Predictions of a model fitted to DFT for known or invented materials (not simulated directly):

At the ML-r²SCAN+rVV10 level, Pmmn Cu3Al(100) on Cmc21 MoP2(111) (remark: this method failed a lab check) shows an interface separation energy of 2.4 J m⁻².
According to ML-r²SCAN, cubic CrSbTe2AuS2 (P-43m, no. 215) has a bare plasma frequency ω_pl of 2.0 eV.
According to ML-r²SCAN, Zr8CoB7C4 (R-3m) has an electron-phonon resistivity at 300 K of 29 micro-ohm cm.
At the ML-r²SCAN level, monoclinic La3Pd4Ge2 (C2/m, no. 12) shows an E_form of -0.9 eV atom⁻¹.
According to ML-r²SCAN, amorphous InSbBS (atomic ratio In:Sb:B:S = 6:47:2:45) (remark: a learned potential made the glass) has a static dielectric constant of 27.
At the ML-r²SCAN+rVV10 level, a Re(0001)/SnO2-terminated BaSnO3(001) (cubic perovskite structure) stack (remark: this method failed a lab check) shows a work of interfacial separation per unit area of 2.2 J m⁻².
According to ML-r²SCAN with HSE06 band edges, a Be4B contact to 4H-SiC(0001) (remark: this method failed a lab check) has a barrier height Φ_Bn of 0.9 eV.
According to ML-r²SCAN with hybrid band edges, the a-Si0.8Ba0.2O1.8/GaN insulator-semiconductor interface (remark: a learned potential made the glass; this method failed a lab check) has a conduction band discontinuity ΔE_c (positive if higher in Si0.8Ba0.2O1.8) of 3.2 eV.
According to ML-r²SCAN, triclinic C26H34N2O4 (P1, no. 1) (temperature: 300) has a κ_L (avg., isotopically pure, 300 K, r2SCAN-BTE) of 1.5 W/(m K).
According to ML-r²SCAN+rVV10 with HSE06 band edges, the LiF(100)/ZnP2(001) heterojunction has a valence band discontinuity ΔE_v (positive if higher in LiF) of -5.0 eV.
At the ML-r²SCAN level, the trigonal Sr7CaPt8Te8O48 (2-1-12) surface (P312, no. 149) shows a specific surface energy of 1.3 J m⁻².
At the ML-r²SCAN level, tetragonal Ni2RuAl3 (P4/mmm, no. 123) shows a predicted bandgap energy of 0.0 eV.
According to ML-r²SCAN+rVV10, NbTe2(20-1)/AgIn5Se8(001) (remark: this method failed a lab check) has an interface separation energy of 0.3 J m⁻².
At the ML-HSE06 + SOC level, MgSe/Al0.5Ga0.5As0.5Sb0.5 on InP(110) (remark: this method failed a lab check) shows a conduction band discontinuity ΔE_c (positive if higher in Al0.5Ga0.5As0.5Sb0.5) of 0.1 eV.
According to ML-r²SCAN with HSE06's shift, amorphous GeSeS (atomic ratio Ge:Se:S = 37:53:10) (remark: a learned potential made the glass; this method failed a lab check) has a predicted Tauc gap energy E_T of 1.5 eV.
At the ML-r²SCAN level, the tetragonal Rh5Sn7 (001) surface (I4mm, no. 107) shows an E_vac − E_F of 4.4 eV.
At the ML-r²SCAN level, the (210) surface of Te4InSi (Pnma) shows an E_vac − E_F of 5.0 eV.
According to ML-r²SCAN+rVV10, amorphous SnAsSe (atomic ratio Sn:As:Se = 3:12:85) (remark: a learned potential made the glass) has an E of 13 GPa.
At the ML-r²SCAN level, Co6IrPt5 (Cmmm) shows a predicted bandgap energy of 0.0 eV.
At the ML-r²SCAN level, orthorhombic barium metaniobate (Cmcm, no. 63) (remark: without LO-TO splitting) shows a highest-frequency Γ mode without LO–TO splitting of 892 1/cm.
According to ML-r²SCAN, tetragonal U2Tc3Si5 (P4/mnc, no. 128) has a bulk modulus of 165 GPa.
At the ML-HSE06 + SOC level, the InAs/Al0.6875Ga0.3125As0.3125Sb0.6875 interface (substrate: In0.6875Ga0.3125As(001)) (remark: this method failed a lab check) shows a valence band discontinuity ΔE_v (positive if higher in InAs) of -0.2 eV.
According to ML-r²SCAN, orthorhombic KZr5PN4 (Fmmm, no. 69) has a modulus of rigidity of 72 GPa.
At the ML-r²SCAN level, a neutral oxygen vacancy defect (VO) in monoclinic Na2MgHfO4 (P2/c, no. 13) (oxygen-rich environment) shows an energy of formation of 7.1 eV.